Machine-learning estimates, not calculations

With ML-estimated r²SCAN+rVV10, we obtain for CuPd (110) on a ζ-Fe2N-type Mo<sub>2</sub>C (101) substrate (remark: this method has passed no lab check, and failed one on pairs that react) a work of separation of 3.54 J m-2.

With ML-estimated r²SCAN+rVV10, we obtain for the B<sub>27</sub>-TiB (210)/cubic NaCl (100) interface (remark: this method failed a lab check: work of separation) a work of separation of 0.63 J m-2.